Learned estimates of DFT results (not calculations)

Calculations on La2ZnIn intermetallic (No. 225) with ML-r2SCAN yield a predicted bandgap of 0.00 eV.

Calculations on Ni2CoSbO6 (No. 1) with ML-r²SCAN+U yield a predicted bandgap of 1.11 eV.

With ML-r2SCAN, we obtain for TaMo8 (R-3) a predicted bandgap of 0.00 eV.

With ML-r²SCAN+rVV10, we obtain for C9H14N2Y2 (P21) a predicted bandgap of 3.27 eV.

With ML-rev-vdW-DF2, we obtain for gadolinium gallium aluminum nitride (GdGaAl34N36) (No. 156) a predicted bandgap of 3.54 eV.

With ML-r²SCAN+U, we obtain for AgCo(PO4)F (No. 2) a predicted bandgap of 0.62 eV.

Calculations on Nb13Al3 intermetallic (No. 38) with ML-r2SCAN yield a predicted bandgap of 0.00 eV.

With ML-LDA, we obtain for Zr2CdSbSeS (P4/mmm) a predicted bandgap of 0.00 eV.

With ML-r2SCAN, we obtain for VCuZn2 intermetallic (No. 139) a predicted bandgap of 0.00 eV.

With ML-r2SCAN, we obtain for CaPtAl intermetallic (No. 62) a predicted bandgap of 0.00 eV.

With ML-r2SCAN, we obtain for tin vanadium oxide (Sn5V3O14) (No. 166) a predicted bandgap of 0.00 eV.

With ML-r2SCAN, we obtain for La8Ni2Ir intermetallic (No. 12) a predicted bandgap of 0.00 eV.